Formula; Functional; Remark; Predicted Tauc gap [eV]
melt-quenched amorphous Nb2O5-TiO2 (molar ratio 63.9:36.1); ML-r2SCAN with HSE06's shift; "a learned potential made the glass; this method failed a lab check"; 4.12